Estimated by a model fitted to DFT

Compound; Symmetry; System; Functional; Result
zinc-blende ZnS; -; H_i defect immediately neighbouring a single Y atom replacing Zn; ML-HSE06; Fermi-level-dependent binding energy at the valence band's top -0.18 eV
monoclinic HfO2; -; interstitial Li next to interstitial Li; surrogate HSE06; binding energy (positive if they attract) (Li_i(-1) + Li_i(+1) → Li_i–Li_i(0)) 0.75 eV
β-Si3N4; -; Al-on-Si substitution and Se at a site normally held by N on neighbouring sites; surrogate HSE06; pair binding energy (Al_Si(-1) + Se_N(-1) → Al_Si–Se_N(-2)) -0.46 eV
α-quartz SiO2; -; 1NN complex of F occupying one O site with an interstitial Na atom; surrogate HSE06; binding energy (positive if they attract) (F_O(+1) + Na_i(+1) → F_O–Na_i(+2)) -1.07 eV
rutile SnO2; P42/mnm; one N atom in an interstitial position directly beside the Mn interstitial; surrogate HSE06; reaction energy gain for Mn_i(+2) + N_i(+1) → Mn_i–N_i(+3) 0.66 eV
cubic Sc2O3; -; Zn on Sc's site next to interstitial C; ML-predicted HSE06; binding energy (positive if they attract) (Zn_Sc(-1) + C_i(0) → Zn_Sc–C_i(-1)) 0.9 eV
beta-Ga2O3; C2/m; single Mo atom replacing Ga with Ti at a site normally held by Ga as its nearest neighbour; ML-predicted HSE06; binding energy with the Fermi level at mid-gap -0.32 eV
orthorhombic Si2N2O; -; N substituting for O next to a Na_Si substitution; estimated HSE06; binding energy for N_O(0) + Na_Si(-1) → N_O–Na_Si(-1) 1.63 eV
wurtzite GaN; P63mc; Hf on Ga's site next to Na on Ga's site; ML-estimated HSE06; binding energy in the neutral charge state 3.32 eV
bixbyite Y2O3; -; Be on the Y sublattice immediately neighbouring a single Ba atom replacing Y; estimated HSE06; energy gain upon Ba_Y(0) + Be_Y(+1) → Ba_Y–Be_Y(+1) 1.44 eV
quartz-type GeO2; -; complex of Zn substituting for Ge and substitutional Al on the Ge site at nearest-neighbour separation; estimated HSE06; association energy for Al_Ge(-1) + Zn_Ge(-2) → Al_Ge–Zn_Ge(-3) -1.55 eV
wurtzite ZnO; P63mc; Ga_O-Sn_Zn complex; ML-estimated HSE06; binding energy of the neutral pair 3.16 eV
diamond; -; complex of one Sb atom in place of a host C atom and the F-on-C substitution at nearest-neighbour separation; ML-HSE06; binding energy, neutral complex from neutral partners 6.8 eV
HfZrO4; Pc; single Zn atom replacing Zr in the first coordination shell of Sr at a site normally held by Hf, an ordered alloy; surrogate HSE06; neutral-state association energy 1.41 eV
bulk 2H-MoS2; -; first-neighbour pair formed by a single Ta atom replacing Mo and one Y atom in place of a host Mo atom; ML-HSE06; binding energy with pair and constituents neutral -0.06 eV
monoclinic ZrO2; -; complex of a strontium atom occupying a zirconium site and an extra, interstitial potassium atom; ML-HSE06; charge-conserving binding energy for Sr_Zr(0) + K_i(+1) → Sr_Zr–K_i(+1) 0.42 eV
zinc-blende GaAs; F-43m; nearest-neighbor pair of a nickel atom at an interstitial site and a beryllium atom occupying a gallium site; surrogate HSE06; binding energy (positive if they attract) (Be_Ga(-1) + Ni_i(0) → Be_Ga–Ni_i(-1)) 0.21 eV
bixbyite In2O3; Ia-3; Mo on In's site next to Te on O's site; ML-estimated HSE06; binding energy of the +3 complex 0.31 eV
anatase TiO2; -; Mg on Ti's site next to P on Ti's site; ML-estimated HSE06; complex binding energy, Mg_Ti(-2) + P_Ti(+1) → Mg_Ti–P_Ti(-1) 0.45 eV
cubic CaF2; -; one F atom in an interstitial position and N at an interstitial site on neighbouring sites; ML-HSE06; complex binding energy, F_i(0) + N_i(+2) → F_i–N_i(+2) 1.54 eV
α-Ge; -; complex of Ti on the Ge site and an extra, interstitial K atom; ML-estimated HSE06; pair binding energy for a Fermi level at the conduction band's bottom 0.17 eV
diamond cubic Si; Fd-3m; Al_Si-N_i complex; ML-predicted HSE06; association energy for Al_Si(-1) + N_i(+1) → Al_Si–N_i(0) 1.15 eV
Cu2O; Pn-3m; complex of a P atom occupying a Cu site and Sc at a Cu site; estimated HSE06; complex binding energy with E_F at mid-gap 0.42 eV
hexagonal La2O3; P-3m1; C on the La site next to Ca on the La site; ML-HSE06; binding energy of the complex formed via C_La(-5) + Ca_La(-1) → C_La–Ca_La(-6) -0.35 eV